The following values are all machine-learning estimates of the named functional's results, rather than calculations or measurements. Some random noise has been added.

For the defect-pair binding energy for the first-neighbour pair formed by the Be-on-Ge substitution and the Fe interstitial in germanium (remark: all defects neutral), the surrogate HSE06 value is 1.4 eV.
At the surrogate HSE06 level, the neutral-interstitial binding energy for the complex formed when interstitial Pt joins a dopant-vacancy complex of composition InV in germanium is 3.6 eV.
If surrogate HSE06 is used for a vacancy decorated with two Ga and two S on adjacent substitutional sites in silicon (remark: all defects neutral), the resulting cumulative binding energy is 7.7 eV.
Evaluating the neutral-pair binding energy (positive when the pair is more stable than its separate neutral parts) for a complex of Cd substituting for Ge and B at a site normally held by Si at nearest-neighbour separation in SiGe, ordered as zinc blende (the real alloy is random) with surrogate HSE06 gives 0.5 eV.
System: the Au interstitial and Nb substituting for Si side by side in SiGe (F-43m) (remark: all defects neutral); functional: surrogate HSE06; defect-defect binding energy: 1.1 eV.
